Estimates, from a fitted model

Table. ML-estimated heat conductivity [W/m·K].
Tl2Se3 = 0.54
K$_{2}$Yb$_{2}$Mg$_{4}$GeTe$_{8}$ = 1.0
Ce$_{2}$Gd$_{2}$Cs$_{2}$W$_{4}$O$_{19}$ = 2.1
tantalum cobalt selenide (Ta$_{9}$Co$_{2}$Se$_{6}$) = 2.8
Ta2Mo = 52
cesium scandium lutetium chloride (Cs$_{2}$ScLuCl$_{8}$) = 0.8
NaLaSi$_{3}$O$_{8}$ = 1.6
BeGeP$_{2}$ = 56